Within ML-r²SCAN+rVV10, tetragonal SrPdBi₂ in P4/nmm is found to have a formation energy of -0.6 eV per atom. Within ML-PBEsol+U, triclinic Mn₄RhO₅ in P1̄ (remark: without LO-TO splitting) is found to have a highest Γ-point phonon frequency of 525 1/cm.